# Estimates from a network trained on simulations (not simulated directly)

Cs2Pd3GeCl12 [R-3m] by ML-r2SCAN -> G 6 GPa
K1 Sn2 Te3 [P-3m1, No. 164] by ML-r²SCAN+rVV10 -> G 15 GPa
Pd27 Sn27 Zr26 [F-43m, No. 216] by ML-r2SCAN -> G 54 GPa
As2 Ba6 P1 [P2$_1$/c, No. 14] by ML-r²SCAN+rVV10 -> G 10 GPa
Mn5 Se4 [Pmm2, No. 25] by ML-r2SCAN -> G 16 GPa
Ta4V5Cr3 [P-6m2] by ML-r2SCAN -> G 76 GPa
Ca3MgNi14 [P3121] by ML-r2SCAN -> G 59 GPa
Be7 Re1 Sc1 [R-3m, No. 166] by ML-r2SCAN -> G 117 GPa